Surrogate-model predictions

One Y atom in place of a host Al atom and one Ti atom in place of a host Al atom side by side in θ-Al2O3 was studied in ML-estimated HSE06, where its binding energy (positive if they attract) (between neutral defects) equals 0.09 eV.
Mg on In's site next to Sn on Ga's site in In0.5Ga0.5As, with In and Ga in alternate (001) planes (the real alloy is mostly random) was studied in ML-estimated HSE06, where its binding energy (positive if they attract) (between neutral defects) equals 0.89 eV.
The V_O defect directly beside a single Sn atom replacing Sc in bixbyite Sc2O3 was studied in ML-HSE06 (remark: shallow levels aren't counted), where its +3/+1 charge-state transition energy above the VBM equals 2.93 eV.
Within ML-predicted HSE06, As on Si's site next to Ge on C's site in 4H-SiC is found to have a binding energy (positive if they attract) (between neutral defects) of 0.26 eV.
A complex of one Br atom in place of a host O atom and I on the O sublattice at nearest-neighbour separation in rhombohedral perovskite LaAlO3 was studied in ML-estimated HSE06, where its binding energy for all-neutral constituents equals 0.1 eV.
A single C atom replacing O paired with Fe occupying one Hf site at nearest-neighbour distance in monoclinic HfO2 was studied in ML-predicted HSE06, where its binding energy (positive if they attract) (C_O(+2) + Fe_Hf(-1) → C_O–Fe_Hf(+1)) equals 2.69 eV.
The Si monovacancy immediately neighbouring the Zn_Si substitutional defect in alpha-quartz SiO2 was studied in ML-predicted HSE06, where its complex binding energy for total charge -6 equals -2.85 eV.
One Te atom in place of a host N atom with an interstitial Ni atom as its nearest neighbour in hexagonal GaN was studied in ML-estimated HSE06, where its reaction energy gain for Te_N(+1) + Ni_i(+2) → Te_N–Ni_i(+3) equals -0.85 eV.
Within estimated HSE06, O on Si's site next to interstitial N in diamond cubic Si is found to have a pair binding energy (O_Si(+1) + N_i(0) → O_Si–N_i(+1)) of 2.46 eV.
Within ML-HSE06, an oxygen interstitial beside interstitial sodium in zinc-blende ZnTe is found to have an association energy for Na_i(+1) + O_i(0) → Na_i–O_i(+1) of 0.27 eV.
A pair made of a carbon interstitial and vanadium at an interstitial site in cubic diamond (carbon) was studied in surrogate HSE06, where its binding energy (positive if they attract) (C_i(0) + vanadium_i(+1) → C_i–vanadium_i(+1)) equals 4.74 eV.
The B_Si-Ca_Si complex in β-Si3N4 was studied in surrogate HSE06, where its charge-neutral pair binding energy equals 1.5 eV.
A Be_Ga substitution paired with a Sr_Ga substitution in crystalline InGaZnO4, with Ga and Zn ordered in rows was studied in ML-estimated HSE06, where its binding energy for all-neutral constituents equals 1.12 eV.
Substitutional Hf on the O site immediately neighbouring substitutional Re on the Hf site in Hf0.5Zr0.5O2 in hafnia's polar orthorhombic form, with Hf and Zr in alternate (001) planes was studied in ML-estimated HSE06 (remark: shallow levels aren't counted), where its transition level above valence band (+8/+7) equals 1.94 eV.
Germanium replacing a magnesium atom paired with an extra, interstitial hydrogen atom in rock-salt MgO was studied in ML-predicted HSE06, where its complex binding energy, Ge_Mg(0) + H_i(-1) → Ge_Mg–H_i(-1) equals 1.16 eV.
Within ML-estimated HSE06, the Al_Ge-Be_Ge complex in quartz-type GeO2 is found to have a fixed-charge binding energy for Al_Ge(0) + Be_Ge(0) → Al_Ge–Be_Ge(0) of 1.2 eV.
The first-neighbour pair formed by Mg occupying one Zn site and Sc at a site normally held by Zn in zinc-blende ZnSe (F-43m) was studied in surrogate HSE06, where its stabilization energy of the pair in Mg_Zn(0) + Sc_Zn(+1) → Mg_Zn–Sc_Zn(+1) equals 0.06 eV.
Na on Zn's site next to interstitial Cl in wurtzite ZnO was studied in surrogate HSE06, where its binding energy in the neutral charge state equals 3.45 eV.
N_i in charge state +1 in Y3Al5O12 (garnet) was studied in estimated r2SCAN, where its migration enthalpy equals 1.25 eV.
Within ML-HSE06, the +3 state of W on interstitial sites in zinc-blende AlAs is found to have a migration barrier of 1.87 eV.
Ni on the Zn site paired with a Zn vacancy with charge -2 in ZnS (zinc-blende) was studied in ML-estimated r2SCAN, where its rate-limiting migration barrier equals 1.4 eV.
Interstitial Cl next to interstitial vanadium (V, which isn't a vacancy) in β-Ga2O3 (C2/m) was studied in estimated hybrid DFT (HSE06), where its binding energy (Cl_{i}⁻ + vanadium_{i}⁺ ⇌ (Cl_{i}–vanadium_{i})⁰, energy cost of separating the pair) equals 1.04 eV.
The Cu_i-F_i complex in monoclinic ZrO2 was studied in surrogate HSE06 (remark: shallow levels aren't counted), where its E_C − ε(+1/0) equals 2.65 eV.
Within ML-predicted HSE06, one Ta atom in place of a host In atom adjacent to the O_i defect in bixbyite In2O3 (remark: shallow levels aren't counted) is found to have a E_C − ε(+2/0) of 0.96 eV.